Learned estimates of DFT results for materials that may not exist:

Task: estimate the ML-r2SCAN meta-GGA result for Al4RuMg (Pmma).
Answer: predicted bandgap 0.0 eV

Task: estimate the ML-r2SCAN+rVV10 with HSE06 band edges result for P-6m2 InSe(0001) on P-1 In4Sn3O12(100), fit 2.
Answer: valence band discontinuity ΔEv (positive if higher in InSe) 1.8 eV

Task: estimate the ML-r2SCAN+rVV10 result for KCa4Hg2TlN16 (Pm).
Answer: shear modulus 18 GPa

Q: What does ML-r2SCAN+rVV10 with HSE06 band edges give for Bi(0001) on ZrO2(210) (polar orthorhombic hafnia structure)?
A: The Schottky barrier height for electrons is 2.2 eV.